Machine-learning estimates, not calculations

crystal; method; remark; work of separation [J/m²]
P42/mnm Ti2N(110) on I4/mmm Ba2ZrO4(110); estimated r²SCAN+rVV10; this method failed a lab check: work of separation; 1.88
Cmcm YGe3(010) deposited on I4_1/amd BaCu2O2(001); estimated r²SCAN+rVV10; this method failed a lab check: work of separation; 2.45
Fd-3m LaRu2(110) deposited on Pa-3 SrN2O6(110); estimated r²SCAN+rVV10; this method failed a lab check: work of separation; 2.45
Fd-3m YRh2(100) deposited on P-6m2 MoC(10-11); estimated r²SCAN+rVV10; -; 3.58
P4/mbm V3B2(201) on Fm-3m Rh(100); estimated r²SCAN+rVV10; -; 5.88
Fd-3m LaNi2(110) deposited on P6_3/mmc V2AlC(0001); estimated r²SCAN+rVV10; -; 3.82
Pm-3m RuAl(111) deposited on P6_3/mmc MnAs(10-11); estimated r²SCAN+rVV10; -; 3.52
Fd-3m ZrMo2(111) deposited on Fm-3m LaMg3(111); estimated r²SCAN+rVV10; -; 3.59
I-4 Cu2ZnSnS4(100) deposited on Cmc2_1 Cs2S3(010); estimated r²SCAN+rVV10; -; 0.28
C2/c LaNbO4(110) deposited on P6_3mc AlN(0001)A; estimated r²SCAN+rVV10; -; 1.89
Fm-3m Co(110) deposited on Pbcn W2C(101); estimated r²SCAN+rVV10; -; 5.09
Na(110)–WO3(001) (monoclinic tungsten trioxide type) interface; estimated r²SCAN+rVV10; this method failed a lab check: a work of adhesion's change between two substrates; 1.83
Fm-3m Ir(110) deposited on Fm-3m NaCl(110); estimated r²SCAN+rVV10; this method failed a lab check: work of separation; 0.94
Cmcm ZrSi2(010) deposited on P-3m1 Ni2In3(0001); estimated r²SCAN+rVV10; -; 2.61
Fm-3m NdS(100) deposited on P6_3/mmc NiAs(10-10); estimated r²SCAN+rVV10; -; 1.42
P4/mmm TiAl(110) deposited on Pm-3m SrTiO3(100); estimated r²SCAN+rVV10; this method failed a lab check: work of separation; 2.38
Pnma Cr3C2(001) deposited on P-3m1 La2O2Se(0001); estimated r²SCAN+rVV10; this method failed a lab check: work of separation; 1.69
R-3m Bi(0001) deposited on R-3m KYS2(0001); estimated r²SCAN+rVV10; this method failed a lab check: work of separation; 0.23
Fm-3m Au(100) on R-3m PdCoO2(0001); estimated r²SCAN+rVV10; -; 3.56
Pm-3m TiRu(100) on Pn-3m SiC2N4(100); estimated r²SCAN+rVV10; this method failed a lab check: work of separation; 2.54
P4/mmm Ca3BN3(110) deposited on R-3c AlF3(0001); estimated r²SCAN+rVV10; -; 1.29
Cmcm BaPd(010) deposited on P6_3/mmc Dy(10-10); estimated r²SCAN+rVV10; -; 1.23
Fm-3m Al(111) deposited on P4/nmm BaHI(001); estimated r²SCAN+rVV10; this method failed a lab check: work of separation; 0.27
F-43m NiMnSb(100) on F-43m TaRuSb(100); estimated r²SCAN+rVV10; this method failed a lab check: work of separation; 2.95